# ML estimates for materials that may not exist (not simulated directly)

Within ML-r²SCAN, Fe2Rh in P4/mmm is found to have a plasma energy of 5.42 eV.

Within ML-r²SCAN, Cr4MoZr in F-43m, no. 216 is found to have a formation energy from the elements of 0.26 eV atom⁻¹.

Within ML-r²SCAN+D4, HfGe3Sb8Te8S3 in P-1 is found to have an estimated bandgap of 0.39 eV.

Ga3ScZr4O14 in P21/c, no. 14 was studied in ML-r²SCAN, where its ε_inf equals 4.57.

Hf2Ba in I41/amd, no. 141 was studied in ML-r²SCAN, where its intrinsic resistivity at 300 K equals 104 micro-ohm cm.

Within ML-r²SCAN+rVV10, MoTe3O12 in P-1, no. 2 is found to have an isotope-pure κ_ph at T = 300 K, averaged over directions (BTE, r2SCAN) of 33 W m⁻¹ K⁻¹.

amorphous Mg39Si37Y16Ni8 oxide was studied in ML-r²SCAN (remark: a learned potential made the glass), where its estimated electronic band gap taking tail states into account equals 4.03 eV.

Rh2YGe2 (101) in I4/mmm, no. 139 was studied in ML-r²SCAN, where its work function Φ equals 3.70 eV.